formula & space group & case & theory & isotopically pure lattice thermal conductivity [W m-1 K-1] \\
\hline
orthorhombic CdAg2SiTe2S2 & Fmm2, #42 & temp. 300 K & ML-r2SCAN+rVV10 & 0.57 \\
cubic Y7GeIrO8 & F-43m, #216 & temp. 300 K & ML-r2SCAN & 4.2 \\